non-crystalline Al12Ge12Te36S40 by ML-r2SCAN+D3 (remark: a learned potential made the glass) -> predicted gap without tail states 1.28 eV
non-crystalline Ge15Si22S63 by ML-HSE06 (remark: a learned potential made the glass) -> predicted gap without tail states 3.20 eV
non-crystalline Al20Ge33Te12S35 by ML-HSE06 (remark: a learned potential made the glass) -> predicted gap without tail states 2.10 eV
amorphous As54Ti46 oxynitride with 23% N by ML-HSE06 (remark: a learned potential made the glass) -> predicted gap with tail states 2.95 eV